A fitted model's guesses for known or invented materials (not first-principles results):

At the ML-DFT-r2SCAN level, the (0001) CuSb2Te surface [#166] shows a work function of 4.62 eV.

According to ML-DFT-r2SCAN, the (112) TiFe2InC surface [#63] has a work function of 4.34 eV.

At the ML-DFT-PBEsol level, the (321) V3Ir surface [#223] shows a work function of 4.21 eV.

According to ML-DFT-r2SCAN, the (0001) Ba12Mg3Sn6Au10 surface [#147] has a work function of 2.39 eV.

At the ML-DFT-r2SCAN level, the (001) surface of Y5Au2 [C2/c] shows a work function of 3.05 eV.

According to ML-DFT-r2SCAN, the (221) NbRh3 surface [#221] has a work function of 4.42 eV.

At the ML-DFT-r2SCAN level, the (112) surface of TbFe2SiC [Cmcm] shows a work function of 3.92 eV.

According to ML-DFT-r2SCAN, the (0001) surface of KGa2AgAu [R3] has a work function of 2.06 eV.